Estimates, from a fitted model

Columns: ML-estimated enthalpy of formation [eV atom⁻¹]; ML-estimated Debye temperature [K]; ML-estimated coefficient of thermal expansion [ppm/°C]; ML-estimated bulk modulus [GPa]
hexagonal Al<sub>4</sub>Cr [P6<sub>3</sub>/mmc, hexagonal] = -0.14 537 13.8 110
Nd<sub>5</sub>Sb<sub>3</sub> = -1.1 214 12.9 62
Ca<sub>2</sub>Fe<sub>3</sub>Ge<sub>9</sub> = -0.26 327 15.9 90
rhombohedral CrO<sub>2</sub>Pt [R-3m, rhombohedral] = -1.6 419 6.5 220
Au<sub>3</sub>Na = -0.26 172 21.6 90
Li<sub>1.82</sub>Si<sub>0.18</sub> = -0.07 381 36.9 17
BeMo<sub>2</sub> = -0.13 517 7.6 240
Bi<sub>2</sub>Fe = 0.13 161 18.3 61
Cd<sub>5</sub>Sn<sub>3</sub> = -0.01 165 23.5 45
F<sub>13</sub>GeSb<sub>3</sub> = -2.4 216 23.7 19
CoCl<sub>3</sub> (cobalt(III) chloride) = -0.9 228 24.2 23
SF<sub>2</sub> (sulfur difluoride) = -1.4 179 32.7 10
Cl<sub>6</sub>IS<sub>6</sub>W = -0.45 148 29.9 12
HfSiIr2 = -1.0 283 8.6 250
Co<sub>5</sub>Lu = -0.18 336 10.8 140
KMn<sub>2</sub>O<sub>4</sub> = -2.0 397 14.7 80
KBe2Br5 = -1.5 156 33.3 13
ZrI<sub>4</sub> (zirconium tetraiodide) = -1.0 113 29.3 11
SmH3 = -0.61 400 13.9 78
BiC<sub>3</sub> = 0.30 233 11.0 58
Ca<sub>2</sub>MnMoO<sub>6</sub> = -2.7 496 11.4 140
BiCd = 0.01 119 16.2 35
tetragonal MgCr<sub>2</sub>O<sub>7</sub> (magnesium dichromate) [I4<sub>1</sub>/amd, tetragonal] = -1.9 350 15.4 32
orthorhombic Cu<sub>8</sub>GeO<sub>6</sub> [Pna2<sub>1</sub>, orthorhombic] = -0.79 259 9.4 100